orthorhombic GaY3S6 (space group #36), Zr_Y defect | ML-DD-RSH-CAM (remark: further charges may be stable) | E(+1/0) - E_VBM 2.84 eV
monoclinic C12H18Al2Cl6Te2 (space group #15), V_H defect | ML-DD-RSH-CAM (remark: further charges may be stable) | E(+1/0) - E_VBM 1.18 eV